Machine-learning estimates, not calculations

| Crystal | Symmetry | Case | Theory | Result |
|---|---|---|---|---|
| diamond-cubic germanium | - | pair made of substitutional Al and substitutional vanadium | ML-predicted HSE06 | pairing energy (Fermi level at the valence band maximum, positive = bound) 0.47 eV |
| zinc-blende ZnSe | - | nearest-neighbour configuration of the Se monovacancy and the Sr_Zn substitutional defect | ML-HSE06 | binding energy with the Fermi level at the conduction band's bottom 0.86 eV |
| cubic yttrium sesquioxide | - | fluorine substituting for oxygen neighboring a vanadium interstitial | ML-estimated HSE06 | binding energy (positive if they attract) (between neutral defects) 0.66 eV |
| β-Si3N4 | - | Ge on Si's site next to P on Si's site | estimated HSE06 | complex binding energy with E_F at the valence band's top 0.05 eV |
| cubic Sc2O3 | Ia-3 | Cl_O-Sb_Sc pair | ML-predicted HSE06 | binding energy at E_F = the conduction band's bottom 1.06 eV |
| zinc-blende AlAs | - | C_As substitutional defect with the Zn_Al substitutional defect as its nearest neighbour | estimated HSE06 | binding energy evaluated at the valence band's top -0.5 eV |
| HfZrO4 | Pc | N on O's site next to interstitial O, an ordered alloy | estimated HSE06 | binding energy of the complex formed via N_O(+3) + O_i(0) → N_O–O_i(+3) 2.44 eV |
| diamond | - | Ga on C's site next to P on C's site | ML-predicted HSE06 | fixed-charge binding energy for Ga_C(-1) + P_C(+1) → Ga_C–P_C(0) -0.34 eV |